Estimated by a model fitted to DFT

Y on Zr's site next to a vacancy of Zr in monoclinic ZrO2 [P21/c] was studied in surrogate HSE, where its binding energy (Y_Zr⁻¹ + V_Zr⁰ → (Y_Zr–V_Zr)⁻¹, isolated defects minus complex) equals 0.34 eV.
A La_Hf-Zn_Hf pair in monoclinic ordered Hf₀.₅Zr₀.₅O₂ [Pc] (modeled as an ordered alloy) was studied in ML-predicted HSE, where its binding energy (La_Hf⁻¹ + Zn_Hf⁻² → (La_Hf–Zn_Hf)⁻³, isolated defects minus complex) equals -0.03 eV.